Estimates for ideal, clean interfaces

| Crystal | Method | Remark | Interfacial work of separation [J/m^2] |
|---|---|---|---|
| Fm-3m ScB12 (110)/Fd-3m HfMo2 (110) interface | ML-predicted r²SCAN+rVV10 | - | 5.68 |
| I-4 Zr3Te (110)/Fm-3m KF (100) interface | ML-predicted r²SCAN+rVV10 | this method failed a lab check: work of separation | 0.61 |
| P63/mcm Zr5Al3C (10-11)/R-3m NaInS2 (10-14) interface | ML-predicted r²SCAN+rVV10 | this method failed a lab check: work of separation | 1.98 |
| Pm-3m MgAu(110) on Fm-3m Li2Se(111) | ML-predicted r²SCAN+rVV10 | this method failed a lab check: work of separation | 0.53 |
| P42/mnm CoGa3 (001)/Fm-3m Ag (111) interface | ML-predicted r²SCAN+rVV10 | - | 2.09 |
| C2/m Hf2Te (001)/I4/mcm Ta2B (101) interface | ML-predicted r²SCAN+rVV10 | - | 2.69 |
| Pnnm PtGe2 (110)/R-3m RbTmS2 (10-14) interface | ML-predicted r²SCAN+rVV10 | this method failed a lab check: work of separation | 0.76 |
| I4/mmm NbGa3 (112)/P63/mmc Cd (10-11) interface | ML-predicted r²SCAN+rVV10 | - | 1.82 |
| Pm-3m BaMoO3 (111)/Fm-3m K2O (111) interface | ML-predicted r²SCAN+rVV10 | this method failed a lab check: work of separation | 0.74 |
| P6/mmm YSi2 (10-10)/P6222 NbGe2 (10-10) interface | ML-predicted r²SCAN+rVV10 | - | 2.39 |
| Fm-3m Rh (111)/C2/c SrAl4O7 (100) interface | ML-predicted r²SCAN+rVV10 | this method failed a lab check: work of separation | 1.01 |
| Pm-3m CuAu3 (111)/Pm-3m ScPd3 (100) interface | ML-predicted r²SCAN+rVV10 | - | 3.12 |
| I4/mmm VNi3 (001)/P63/mmc Ti (10-10) interface | ML-predicted r²SCAN+rVV10 | - | 5.34 |
| C2/m Ni3Sn4 (100)/P-3m1 HfS2 (0001) interface | ML-predicted r²SCAN+rVV10 | this method failed a lab check: work of separation | 1.2 |
| P63/m Nb3Te4 (10-10)/Pnma GdGaO3 (001) interface | ML-predicted r²SCAN+rVV10 | this method failed a lab check: work of separation | 1.25 |
| P4/mmm CoPt (100)/Pnnm NiSb2 (010) interface | ML-predicted r²SCAN+rVV10 | - | 2.63 |